Machine-learning estimates, not calculations

* MgO, Nb interstitial [+5], rock-salt: estimated r2SCAN energy barrier for diffusion (excluding formation) 3.6 eV
* rhombohedral LiTaO3, O-site S with an adjacent O vacancy, q = 0: ML-estimated HSE06 migration barrier 3.65 eV
* fluorite CaF2, interstitial As atom, q = +1: ML-predicted HSE06 migration energy 1.15 eV
* hexagonal La2O3, Cl substituting O and migrating via a O vacancy, q = +3: ML-r2SCAN migration barrier 1.25 eV
* TaC (space group Fm-3m), O migration by the vacancy mechanism, rock-salt, on Ta's site, paired with a vacancy of Ta: surrogate r2SCAN diffusion barrier 4.91 eV
* GeO2 (space group P3121), migration of interstitial B, α-quartz, charge -1: surrogate r2SCAN migration barrier 2.12 eV
* GaN (space group P63mc), interstitial Br atom carrying total charge +3, wurtzite: ML-predicted r2SCAN activation energy for migration 1.44 eV
* zircon, ZrSiO4, Ag in interstitial configuration in charge state +2: ML-r2SCAN migration barrier 0.24 eV
* HfSiO4 (space group I41/amd), Zn interstitial carrying total charge +1, zircon-type: surrogate HSE06 energy barrier for diffusion (excluding formation) 0.24 eV